Task: estimate the ML-r2SCAN+rVV10 with HSE06 band edges result for Ga(010) on ZnGa2O4(001) (spinel structure).
Answer: electron barrier 0.70 eV

Q: What does ML-r2SCAN give for monoclinic La3YSn4Pd2 (P21/c)?
A: The bulk modulus is 70 GPa.

Q: What does ML-LDA give for monoclinic AgPPt (C2/m)?
A: The bulk modulus is 148 GPa.

Task: estimate the ML-r2SCAN+U+rVV10 result for monoclinic Ta2SeCl8 (C2/m).
Answer: mean electron mass 2.9 electron masses

Q: What does ML-r2SCAN give for the Ta_Sn–Sn_Ta double antisite in cubic TaSn2 (Fd-3m) (charge: 0)?
A: The energy to exchange two nearby atoms is 2.45 eV.

Q: What does ML-HSE06 give for Fr2PdS2 (Immm)?
A: The predicted band gap is 2.05 eV.

Task: estimate the ML-r2SCAN+rVV10 result for glassy yttrium-hydrogen (74 at.% Y and 26 at.% H, mass density 2.113 g cm⁻³) (remark: a learned potential made the glass).
Answer: formation energy -0.24 eV/atom

Q: What does ML-r2SCAN give for a dilute Mo impurity in hexagonal Ti (P63/mmc)?
A: The heat of solution from its element is 0.59 eV.

Task: estimate the ML-r2SCAN result for the (111) face of cubic Ru2TaGa (Fm-3m).
Answer: adsorption energy of F by r2SCAN -1.71 eV

Task: estimate the ML-r2SCAN with HSE06 band edges result for the point defect W_i in triclinic Na4WO5 (P-1) (remark: further charges may be stable).
Answer: transition level above valence band (0/-1) 4.47 eV

Task: estimate the ML-r2SCAN+rVV10 result for bilayer Mn2SbTe2 (remark: this method failed a lab check).
Answer: work of separation 0.441 J/m²

Task: estimate the ML-r2SCAN with HSE06 band edges result for Ta3Sb on β-Ga2O3(100) (remark: this method failed a lab check).
Answer: electron barrier 0.46 eV

Q: What does ML-r2SCAN with HSE06's shift give for amorphous Ge21Si12S12Te55 (remark: a learned potential made the glass; this method failed a lab check)?
A: The predicted Tauc gap is 0.75 eV.

Q: What does ML-HSE06 give for YTiAsPO8 (C2)?
A: The predicted band gap is 3.59 eV.

Q: What does ML-r2SCAN+D3 give for amorphous Ge28As28Se44 (remark: a learned potential made the glass)?
A: The formation energy is -0.07 eV/atom.

Q: What does ML-r2SCAN with HSE06 band edges give for the point defect Si_In in Rh2O3(II)-type In2O3 (growth conditions giving the lowest defect formation energy) (remark: further charges may be stable)?
A: The formation energy with Fermi level in mid gap is -0.44 eV.